These calculated values have been blurred a little, so none is exact.

Next is a nearest-neighbor C_O–F_O pair in bixbyite indium oxide, where approximate hybrid DFT (HSE06) puts the complex binding energy for (C_O-F_O)⁻ formed from C_O²⁺ + F_O⁺ + 4 e⁻ (> 0 is attractive) at about 0.75 eV.
The complex binding energy for Fermi level at the conduction band minimum (> 0 is attractive) obtained with approximate hybrid DFT (HSE06) for a nearest-neighbor F_O–Hf_Zr pair in m-zirconia is about -0.18 eV.
The complex binding energy for (Si_Al-Hᵢ)⁰ formed from Si_Al⁺ + Hᵢ⁻ (> 0 is attractive) that approximate hybrid DFT (HSE06) assigns to Si on Al's site next to interstitial H in alpha-Al2O3 (R-3c) is 0.64 eV.
Approximate DFT (r2SCAN) predicts the complex binding energy for (C_Ge-In_Ge)⁻ formed from C_Ge⁰ + In_Ge⁻ (> 0 is attractive) for a nearest-neighbor C_Ge–In_Ge pair in diamond-cubic germanium (No. 227) to be 0.42 eV.
Here the complex binding energy for (In_Ga-Li_Ga)⁰ formed from In_Ga⁰ + Li_Ga⁰ (> 0 is attractive) for a nearest-neighbor In_Ga–Li_Ga pair in beta-gallium oxide (No. 12) is given by approximate hybrid DFT (HSE06) as about 0.6 eV.
Next is a nearest-neighbor La_Hf–Lu_Hf pair in monoclinic hafnium oxide (No. 14) (remark: the host may rearrange around La_Hf–Lu_Hf(+2); the host may rearrange around La_Hf(+1)), where approximate PBE0 puts the complex binding energy for (La_Hf-Lu_Hf)²⁺ formed from La_Hf⁺ + Lu_Hf⁺ (> 0 is attractive) at about 0.89 eV.
The complex binding energy for (N_O-N_O)³⁺ formed from N_O⁺ + N_O²⁺ (> 0 is attractive) that approximate hybrid DFT (HSE06) assigns to N on O's site next to N on O's site in monoclinic ZrO2 (P21/c) is 3.83 eV.
The approximate hybrid DFT (HSE06) complex binding energy for Fermi level in the middle of the gap (> 0 is attractive) for Cl on O's site next to interstitial H in Cu2O (Pn-3m) is 1.04 eV.
Note on a nearest-neighbor Bi_Si–Sn_Si pair in silicon-I: complex binding energy for (Bi_Si-Sn_Si)⁺ formed from Bi_Si⁺ + Sn_Si⁰ (> 0 is attractive) with approximate DFT (r2SCAN) is 0.0 eV.
